Task: estimate the ML model of the study of a defect (r²SCAN+rVV10, against HSE06's band edges) result for interstitial Mg (Mg_i) in GeTeS (space group P21/c) (remark: further charges may be stable).
Answer: energy of formation of the defect with the Fermi energy at the gap centre, in the growth limit that favours it 1.72 eV

Q: What does ML-r²SCAN+rVV10 with HSE06 band edges give for Ge on the Sb site (Ge_Sb) in Al2Sr5Sb6 (space group Pnma) (in the growth regime where the defect forms most readily) (remark: further charges may be stable)?
A: The E_form (EF at midgap) is 0.44 eV.

Q: What does ML-r²SCAN+rVV10 with HSE06 band edges give for Th vacancy in Hf3ThS8 (space group R-3m) (in the growth that favours it most) (remark: further charges may be stable)?
A: The E_form (EF at midgap) is 3.04 eV.

Q: What does ML-r²SCAN with HSE06 band edges give for Pd on the Mg site (Pd_Mg) in Mg2PN3 (space group Cmc21) (in the growth regime where the defect forms most readily) (remark: further charges may be stable)?
A: The E_form (EF at midgap) is 3.15 eV.